Estimates for ideal, clean interfaces

| formula | method | remark | work of separation [J m⁻²] |
|---|---|---|---|
| film of BaNb$_7$O$_9$ (001) [P4/mmm] on Co$_2$FeAl (111) [Fm$\bar{3}$m] | ML-estimated r²SCAN+rVV10 | - | 2.09 |
| film of LaAlO$_3$ (01$\bar{1}$2) [R$\bar{3}$c] on TmOI (001) [P4/nmm] | ML-estimated r²SCAN+rVV10 | - | 0.42 |
| film of InTaO$_4$ (010) [P2/c] on ZnO$_2$H$_2$ (101) [P2$_1$2$_1$2$_1$] | ML-estimated r²SCAN+rVV10 | - | 0.98 |
| film of Fe (110) [Im$\bar{3}$m] on CaMg$_2$As$_2$ (0001) [P$\bar{3}$m1] | ML-estimated r²SCAN+rVV10 | this method failed a lab check: work of separation | 1.45 |
| film of YGe (111) [Cmcm] on TiS$_2$ (0001) [P$\bar{3}$m1] | ML-estimated r²SCAN+rVV10 | this method failed a lab check: work of separation | 1.31 |
| film of Ta$_2$Ni (211) [I4/mcm] on TaNi$_2$ (110) [I4/mmm] | ML-estimated r²SCAN+rVV10 | - | 4.87 |
| film of TiIr$_3$ (100) [Pm$\bar{3}$m] on LaTaO$_4$ (001) [P2$_1$/c] | ML-estimated r²SCAN+rVV10 | this method failed a lab check: work of separation | 1.76 |
| Pnnm Pd2B(101) on Pnma IrGe(001) | ML-estimated r²SCAN+rVV10 | - | 2.85 |
| film of ZrO$_2$ (100) [Pca2$_1$] on MgSc$_2$S$_4$ (100) [Fd$\bar{3}$m] | ML-estimated r²SCAN+rVV10 | - | 1.53 |
| film of MnAs (10$\bar{1}$0) [P6$_3$/mmc] on Ni$_3$N (11$\bar{2}$1) [P6$_3$22] | ML-estimated r²SCAN+rVV10 | - | 2.27 |
| film of TaB$_2$ (10$\bar{1}$1) [P6/mmm] on TiAl$_3$ (101) [I4/mmm] | ML-estimated r²SCAN+rVV10 | - | 2.94 |
| BaO-terminated cubic perovskite-structured BaSnO$_3$ (001) covered by Sr (001) | ML-estimated r²SCAN+rVV10 | this method failed a lab check: a work of adhesion's change between two substrates | 0.88 |
| film of Li (100) [Im$\bar{3}$m] on Rh (100) [Fm$\bar{3}$m] | ML-estimated r²SCAN+rVV10 | - | 3.28 |
| film of In (001) [I4/mmm] on V$_2$C (110) [Pbcn] | ML-estimated r²SCAN+rVV10 | - | 3.32 |
| film of Co$_2$FeAl (110) [Fm$\bar{3}$m] on ScSb (100) [Fm$\bar{3}$m] | ML-estimated r²SCAN+rVV10 | - | 2.15 |
| KSmS2(0001) (R-3m)/K2PtCl6(100) (Fm-3m) stack | ML-estimated r²SCAN+rVV10 | - | 0.58 |
| film of CoSi$_2$ (110) [Fm$\bar{3}$m] on B$_6$As (01$\bar{1}$2) [R$\bar{3}$m] | ML-estimated r²SCAN+rVV10 | this method failed a lab check: work of separation | 3.15 |
| film of RuO$_2$ (100) [P4$_2$/mnm] on RbNdO$_2$ (10$\bar{1}$4) [R$\bar{3}$m] | ML-estimated r²SCAN+rVV10 | this method failed a lab check: work of separation | 1.26 |
| I4/mmm Ca4Bi2O(001) on Pm-3m TlCl(100) | ML-estimated r²SCAN+rVV10 | - | 0.37 |
| Fd-3m Pd13Te3(111) on P-3m1 BaMg2P2(0001) | ML-estimated r²SCAN+rVV10 | this method failed a lab check: work of separation | 2.45 |
| film of MoSi$_2$ (001) [I4/mmm] on AlSb (100) [F$\bar{4}$3m] | ML-estimated r²SCAN+rVV10 | this method failed a lab check: work of separation | 1.86 |
| film of Nb$_3$Pt (111) [Pm$\bar{3}$n] on NdPO$_4$ (001) [P2$_1$/c] | ML-estimated r²SCAN+rVV10 | this method failed a lab check: work of separation | 1.87 |
| film of GaAs (100) [F$\bar{4}$3m] on Ca$_3$WO$_6$ (001) [P2$_1$/c] | ML-estimated r²SCAN+rVV10 | - | 1.49 |
| film of NiSi$_2$ (111) [Fm$\bar{3}$m] on Pd$_3$Sn (111) [Pm$\bar{3}$m] | ML-estimated r²SCAN+rVV10 | - | 2.68 |
| rhombohedral perovskite-structured LaAlO$_3$ (10$\bar{1}$4) covered by Li (110) | ML-estimated r²SCAN+rVV10 | this method failed a lab check: a work of adhesion's change between two substrates | 1.34 |
| film of Ni$_3$Sn$_4$ (100) [C2/m] on BaAg$_5$ (11$\bar{2}$1) [P6/mmm] | ML-estimated r²SCAN+rVV10 | - | 1.97 |
| film of ScGe (010) [Cmcm] on LaMg$_3$ (110) [Fm$\bar{3}$m] | ML-estimated r²SCAN+rVV10 | - | 1.54 |
| film of TbAs (100) [Fm$\bar{3}$m] on Co$_2$MnSi (111) [Fm$\bar{3}$m] | ML-estimated r²SCAN+rVV10 | - | 2.7 |
| rutile-structured IrO$_2$ (110) covered by Zr (0001) | ML-estimated r²SCAN+rVV10 | this method has passed no lab check, and failed one on pairs that react | 6.06 |
| film of AlInAs$_2$ (100) [P$\bar{4}$m2] [zincblende (110)] on IrF$_3$ (10$\bar{1}$4) [R$\bar{3}$c] | ML-estimated r²SCAN+rVV10 | - | 2.71 |
| film of CuAl$_2$ (211) [I4/mcm] on AlP (110) [F$\bar{4}$3m] | ML-estimated r²SCAN+rVV10 | this method failed a lab check: work of separation | 1.34 |
| film of HfTe$_2$ (0001) [P$\bar{3}$m1] on LuPO$_4$ (100) [I4$_1$/amd] | ML-estimated r²SCAN+rVV10 | this method failed a lab check: work of separation | 0.3 |